According to an ML model of a dielectric-dependent hybrid + spin-orbit coupling, the PbTi0.75Zr0.25O3/Pb0.5Sr0.5HfO3 interface (substrate: LaSc0.5In0.5O3(001)) (remark: this method failed a lab check) has a conduction band lineup (Sr0.5Pb0.5HfO3 measured from PbZr0.25Ti0.75O3) of 1.7 eV.

At the ML model of a dielectric-dependent hybrid + spin-orbit coupling level, the LaIn0.25Al0.75O3/YIn0.5Sc0.5O3 interface (substrate: BiScO3(001)) (remark: this method failed a lab check) shows a conduction band lineup (YSc0.5In0.5O3 measured from LaAl0.75In0.25O3) of 0.2 eV.

At the ML model of a dielectric-dependent hybrid + spin-orbit coupling level, β-Ga2O3/β-In0.5Ga1.5O3 on β-AlIn0.25Ga0.75O3(001) (remark: this method failed a lab check) shows a conduction band lineup (β-In0.5Ga1.5O3 measured from β-Ga2O3) of -0.4 eV.

At the ML model of a dielectric-dependent hybrid + spin-orbit coupling level, the Ba0.5Sr0.5Zr0.75Ti0.25O3/PbSn0.5Zr0.5O3 interface (substrate: KTaO3(001)) (remark: this method failed a lab check) shows a conduction band lineup (PbZr0.5Sn0.5O3 measured from Ba0.5Sr0.5Zr0.75Ti0.25O3) of -0.5 eV.

At the ML model of a dielectric-dependent hybrid + spin-orbit coupling level, the CaHfO3/LaLu0.5Al0.5O3 interface (substrate: PbSnO3(001)) (remark: this method failed a lab check) shows a conduction band lineup (LaAl0.5Lu0.5O3 measured from CaHfO3) of 0.4 eV.

According to an ML model of a dielectric-dependent hybrid + spin-orbit coupling, the NaNbO3/PbZrO3 interface (substrate: PrScO3(001)) (remark: this method failed a lab check) has a conduction band lineup (PbZrO3 measured from NaNbO3) of 0.9 eV.

At the ML model of a dielectric-dependent hybrid + spin-orbit coupling level, the Ag0.5K0.5NbO3/BiGa0.5Al0.5O3 interface (substrate: YInO3(001)) (remark: this method failed a lab check) shows a conduction band lineup (BiAl0.5Ga0.5O3 measured from K0.5Ag0.5NbO3) of 0.5 eV.

At the ML model of a dielectric-dependent hybrid + spin-orbit coupling level, the LaSc0.25Ga0.75O3/NaTaO3 interface (substrate: LaScO3(001)) (remark: this method failed a lab check) shows a conduction band lineup (NaTaO3 measured from LaGa0.75Sc0.25O3) of -2.2 eV.

At the ML model of a dielectric-dependent hybrid + spin-orbit coupling level, β-Al1.25Ga0.75O3/β-Al1.5In0.25Ga0.25O3 on β-Al0.75In0.5Ga0.75O3(−201) (remark: this method failed a lab check) shows a conduction band lineup (β-Al1.5In0.25Ga0.25O3 measured from β-Al1.25Ga0.75O3) of 0.0 eV.

At the ML model of a dielectric-dependent hybrid + spin-orbit coupling level, the β-Al0.75In0.5Ga0.75O3/β-Ga1.75In0.25O3 interface (substrate: β-Al0.75Ga1.25O3(−201)) (remark: this method failed a lab check) shows a conduction band lineup (β-In0.25Ga1.75O3 measured from β-Al0.75In0.5Ga0.75O3) of -0.2 eV.

According to an ML model of a dielectric-dependent hybrid + spin-orbit coupling, the NaSbO3/PbSnO3 interface (substrate: NdGaO3(001)) (remark: this method failed a lab check) has a conduction band lineup (PbSnO3 measured from NaSbO3) of 1.1 eV.

According to an ML model of a dielectric-dependent hybrid + spin-orbit coupling, the Ag0.5K0.5NbO3/PbSn0.75Zr0.25O3 interface (substrate: KTaO3(001)) (remark: this method failed a lab check) has a conduction band lineup (PbZr0.25Sn0.75O3 measured from K0.5Ag0.5NbO3) of 0.9 eV.

According to an ML model of a dielectric-dependent hybrid + spin-orbit coupling, the SrTiO3/LaSc0.75Ga0.25O3 interface (substrate: SrSnO3(001)) (remark: this method failed a lab check) has a conduction band lineup (LaGa0.25Sc0.75O3 measured from SrTiO3) of 2.7 eV.

According to an ML model of a dielectric-dependent hybrid + spin-orbit coupling, the LaY0.25Sc0.75O3/PbHf0.25Zr0.75O3 interface (substrate: BiAlO3(001)) (remark: this method failed a lab check) has a conduction band lineup (PbZr0.75Hf0.25O3 measured from LaSc0.75Y0.25O3) of -2.4 eV.

According to an ML model of a dielectric-dependent hybrid + spin-orbit coupling, the CaSnO3/SrSnO3 interface (substrate: SrTiO3(001)) (remark: this method failed a lab check) has a conduction band lineup (SrSnO3 measured from CaSnO3) of -0.4 eV.

According to an ML model of a dielectric-dependent hybrid + spin-orbit coupling, β-Al1.5In0.5O3/β-In0.5Ga1.5O3 on β-Al0.25Ga1.75O3(010) (remark: this method failed a lab check) has a conduction band lineup (β-In0.5Ga1.5O3 measured from β-Al1.5In0.5O3) of -1.3 eV.

At the ML model of a dielectric-dependent hybrid + spin-orbit coupling level, the β-Ga0.75Al1.25O3/β-Ga2O3 interface (substrate: β-AlIn0.25Ga0.75O3(−201)) (remark: this method failed a lab check) shows a conduction band lineup (β-Ga2O3 measured from β-Al1.25Ga0.75O3) of -1.0 eV.

According to an ML model of a dielectric-dependent hybrid + spin-orbit coupling, the BiScO3/BiY0.5Al0.5O3 interface (substrate: SrSnO3(001)) (remark: this method failed a lab check) has a conduction band lineup (BiAl0.5Y0.5O3 measured from BiScO3) of -0.1 eV.

At the ML model of a dielectric-dependent hybrid + spin-orbit coupling level, the β-Ga1.75In0.25O3/β-Ga0.75Al1.25O3 interface (substrate: β-Al1.25Ga0.75O3(001)) (remark: this method failed a lab check) shows a conduction band lineup (β-Al1.25Ga0.75O3 measured from β-In0.25Ga1.75O3) of 1.5 eV.

At the ML model of a dielectric-dependent hybrid + spin-orbit coupling level, the K0.5Ag0.5Ta0.5Nb0.5O3/CaSnO3 interface (substrate: Ba0.5Pb0.5TiO3(001)) (remark: this method failed a lab check) shows a conduction band lineup (CaSnO3 measured from K0.5Ag0.5Ta0.5Nb0.5O3) of 0.9 eV.

According to an ML model of a dielectric-dependent hybrid + spin-orbit coupling, β-AlGaO3/β-Al0.5In0.25Ga1.25O3 on β-AlIn0.25Ga0.75O3(−201) (remark: this method failed a lab check) has a conduction band lineup (β-Al0.5In0.25Ga1.25O3 measured from β-AlGaO3) of -0.6 eV.

According to an ML model of a dielectric-dependent hybrid + spin-orbit coupling, β-Al0.75In0.5Ga0.75O3/β-Al0.75Ga1.25O3 on β-Al1.25Ga0.75O3(−201) (remark: this method failed a lab check) has a conduction band lineup (β-Al0.75Ga1.25O3 measured from β-Al0.75In0.5Ga0.75O3) of 0.6 eV.

According to an ML model of a dielectric-dependent hybrid + spin-orbit coupling, the β-Al1.25In0.25Ga0.5O3/β-Ga0.75Al1.25O3 interface (substrate: β-AlGaO3(010)) (remark: this method failed a lab check) has a conduction band lineup (β-Al1.25Ga0.75O3 measured from β-Al1.25In0.25Ga0.5O3) of 0.7 eV.

According to an ML model of a dielectric-dependent hybrid + spin-orbit coupling, PbSn0.75Ti0.25O3/CaHfO3 on SrZr0.75Hf0.25O3(001) (remark: this method failed a lab check) has a conduction band lineup (CaHfO3 measured from PbSn0.75Ti0.25O3) of 2.4 eV.

According to an ML model of a dielectric-dependent hybrid + spin-orbit coupling, the Ca0.5Sr0.5TiO3/BaTiO3 interface (substrate: LaScO3(001)) (remark: this method failed a lab check) has a conduction band lineup (BaTiO3 measured from Sr0.5Ca0.5TiO3) of -0.2 eV.

According to an ML model of a dielectric-dependent hybrid + spin-orbit coupling, the Ca0.5Ba0.5ZrO3/SrGe0.25Ti0.75O3 interface (substrate: Ba0.5Ca0.5HfO3(001)) (remark: this method failed a lab check) has a conduction band lineup (SrTi0.75Ge0.25O3 measured from Ba0.5Ca0.5ZrO3) of -1.4 eV.

At the ML model of a dielectric-dependent hybrid + spin-orbit coupling level, the AgNbO3/KNbO3 interface (substrate: KNb0.25Sb0.75O3(001)) (remark: this method failed a lab check) shows a conduction band lineup (KNbO3 measured from AgNbO3) of 0.0 eV.

At the ML model of a dielectric-dependent hybrid + spin-orbit coupling level, the β-Al0.25In0.25Ga1.5O3/β-Ga0.75Al1.25O3 interface (substrate: β-Al0.75Ga1.25O3(010)) (remark: this method failed a lab check) shows a conduction band lineup (β-Al1.25Ga0.75O3 measured from β-Al0.25In0.25Ga1.5O3) of 1.4 eV.

According to an ML model of a dielectric-dependent hybrid + spin-orbit coupling, the LaIn0.5Al0.5O3/Pb0.5Ba0.5SnO3 interface (substrate: Ba0.5Pb0.5Sn0.5Ti0.5O3(001)) (remark: this method failed a lab check) has a conduction band lineup (Ba0.5Pb0.5SnO3 measured from LaAl0.5In0.5O3) of -3.1 eV.

At the ML model of a dielectric-dependent hybrid + spin-orbit coupling level, the Ba0.5Pb0.5Zr0.25Ti0.75O3/LaLu0.75Al0.25O3 interface (substrate: KTaO3(001)) (remark: this method failed a lab check) shows a conduction band lineup (LaAl0.25Lu0.75O3 measured from Ba0.5Pb0.5Zr0.25Ti0.75O3) of 3.6 eV.

At the ML model of a dielectric-dependent hybrid + spin-orbit coupling level, the SrTi0.5Sn0.5O3/NaTaO3 interface (substrate: NaTaO3(001)) (remark: this method failed a lab check) shows a conduction band lineup (NaTaO3 measured from SrSn0.5Ti0.5O3) of -1.0 eV.

According to an ML model of a dielectric-dependent hybrid + spin-orbit coupling, the SrZrO3/KTaO3 interface (substrate: PrScO3(001)) (remark: this method failed a lab check) has a conduction band lineup (KTaO3 measured from SrZrO3) of -1.8 eV.